Calculated results with some random noise added

{"compound": "wurtzite gallium nitride", "space_group": "P6_3mc", "system": "P_N-Mn_Ga pair", "method": "approximate DFT-HSE06", "association energy for E_F at the VBM (positive means attraction) [eV]": 0.96}
{"compound": "diamond cubic silicon", "space_group": "Fd-3m", "system": "In_Si-Au_Si pair", "method": "approximate DFT-HSE06", "association energy for neutral defects (positive means attraction) [eV]": 1.6}